Values estimated by a neural network for real and hypothetical materials

When the CoPtTe₄ homobilayer is calculated with ML-r2SCAN+rVV10 (remark: this method failed a lab check), the interfacial work of separation is 0.720 J/m^2.
We ran ML-r2SCAN+rVV10 on the Ni(OH)₂ homobilayer (remark: this method failed a lab check) and found that its interfacial work of separation is 0.643 J/m^2.